A fitted model's guesses for known or invented materials

1. Fe₅Ru₆V (space group Immm): ML-r2SCAN meta-GGA electronic DOS at the Fermi energy 0.582 per eV per atom
2. PdIn2Sn2 (space group I41/amd): ML-r2SCAN meta-GGA electronic DOS at the Fermi energy 0.415 per eV per atom
3. Au₂MgPd₈ (space group C2/m): ML-r2SCAN meta-GGA electronic DOS at the Fermi energy 1.00 per eV per atom
4. AgCa₃In₂O₁₄Ru₂ (space group P3̄1c): ML-r2SCAN meta-GGA electronic DOS at the Fermi energy 0.279 per eV per atom
5. Rh₂Ta₃Zr (space group P4mm): ML-r2SCAN meta-GGA electronic DOS at the Fermi energy 0.653 per eV per atom
6. IrSc₃ (space group I4/mmm): ML-r2SCAN meta-GGA electronic DOS at the Fermi energy 0.78 per eV per atom
7. CLu₅Na₃ (space group P6₃/mcm): ML-r2SCAN meta-GGA electronic DOS at the Fermi energy 0.73 per eV per atom
8. Ga₁₄Li₆MoV₁₄W (space group P6̄m2): ML-r2SCAN meta-GGA electronic DOS at the Fermi energy 0.455 per eV per atom
9. Ca₂Co₉Ta₅ (space group I4̄2d): ML-r2SCAN meta-GGA electronic DOS at the Fermi energy 0.534 per eV per atom
10. GaW₃₁ (space group Fm3̄m): ML-r2SCAN meta-GGA electronic DOS at the Fermi energy 0.370 per eV per atom
11. ScMg5Pd2 (space group Immm): ML-r2SCAN meta-GGA electronic DOS at the Fermi energy 0.485 per eV per atom
12. Fe₁₁MoTb (space group P1̄): ML-r2SCAN meta-GGA electronic DOS at the Fermi energy 0.571 per eV per atom
13. AuGeNSr (space group I4/mmm): ML-r2SCAN meta-GGA electronic DOS at the Fermi energy 0.220 per eV per atom
14. Sr2NiPtO6 (space group C2/m): ML-r2SCAN+U electronic DOS at the Fermi energy 0.388 per eV per atom
15. Ba₃Ir₂LaZn (space group R3): ML-r2SCAN meta-GGA electronic DOS at the Fermi energy 0.707 per eV per atom
16. MgTi5 (space group Cmmm): ML-r2SCAN meta-GGA electronic DOS at the Fermi energy 0.706 per eV per atom